Estimates for ideal, clean interfaces

a film of Fm-3m ThO<sub>2</sub>(110) on R-3m KYS<sub>2</sub>(10-14) was studied in ML-r²SCAN+rVV10, where its work of separation equals 1.24 J m⁻².
Within ML-r²SCAN+rVV10, a film of I4<sub>1</sub>/amd Mg<sub>2</sub>NF(001) on F-43m CuI(110) is found to have a work of separation of 0.47 J m⁻².
a film of Pm-3m MgPd(100) on I-4 Ni<sub>3</sub>P(100) was studied in ML-r²SCAN+rVV10, where its work of separation equals 3.43 J m⁻².
Within ML-r²SCAN+rVV10, Fm-3m Yb(111) on Cmcm FeAl6(001) is found to have a work of separation of 2.22 J m⁻².
Within ML-r²SCAN+rVV10, Pm-3m NdCd(111) on Fm-3m HfN(100) is found to have a work of separation of 1.7 J m⁻².
a film of P6/mmm NdGa<sub>2</sub>(10-11) on Pcca BiGaO<sub>3</sub>(001) was studied in ML-r²SCAN+rVV10 (remark: this method failed a lab check: work of separation), where its work of separation equals 1.68 J m⁻².
Within ML-r²SCAN+rVV10, Fm-3m K2PdCl6(111) on Fm-3m CaF2(111) is found to have a work of separation of 0.35 J m⁻².
a film of Cmc2<sub>1</sub> Cs<sub>2</sub>S<sub>3</sub>(010) on Pnma GeSe(001) was studied in ML-r²SCAN+rVV10, where its work of separation equals 0.33 J m⁻².
Within ML-r²SCAN+rVV10, a film of P4/nmm NaMgAs(101) on Pmna PdP<sub>2</sub>O<sub>6</sub>(010) is found to have a work of separation of 1.11 J m⁻².
Pm-3m YAg(111) on C2/m In2Ge2O7(110) was studied in ML-r²SCAN+rVV10 (remark: this method failed a lab check: work of separation), where its work of separation equals 2.66 J m⁻².
Within ML-r²SCAN+rVV10, a film of P6/mmm YSi<sub>2</sub>(10-11) on Fm-3m SrO(100) (remark: this method failed a lab check: work of separation) is found to have a work of separation of 0.73 J m⁻².
Within ML-r²SCAN+rVV10, Au(111)/LaInO<sub>3</sub>(100) (remark: this method failed a lab check: a work of adhesion's change between two substrates) is found to have a work of separation of 0.94 J m⁻².